Estimates for ideal, clean interfaces

## CuRhO₂(01-12) (R-3m) on a gallium antimonide (100) (F-43m) substrate
ML-r²SCAN+rVV10 results
work of separation: 1.35 J/m²

## silver thiophosphate (010) (Pmn2₁) on a RbTbSe₂(0001) (R-3m) substrate
ML-r²SCAN+rVV10 results
work of separation: 0.33 J/m²

## I4/mcm TiSb2(101) on Pm-3m CoAl(110)
ML-r²SCAN+rVV10 results
work of separation: 2.45 J/m²

## cobalt(0001) on sodium oxide (110)
ML-r²SCAN+rVV10 results
remark: this method failed a lab check: a work of adhesion's change between two substrates
work of separation: 1.22 J/m²

## Cmcm SrSn(001) on P3121 BeF2(10-11)
ML-r²SCAN+rVV10 results
remark: this method failed a lab check: work of separation
work of separation: 0.69 J/m²

## Fm-3m ScB12(110) on Pbca HfO2(010)
ML-r²SCAN+rVV10 results
remark: this method failed a lab check: work of separation
work of separation: 2.6 J/m²

## Fm-3m Co2FeAl(100) on P-43m Cu3VSe4(100)
ML-r²SCAN+rVV10 results
remark: this method failed a lab check: work of separation
work of separation: 1.7 J/m²

## iridium(111) (Fm-3m) on a gallium fluoride (0001) (R-3c) substrate
ML-r²SCAN+rVV10 results
remark: this method failed a lab check: work of separation
work of separation: 1.53 J/m²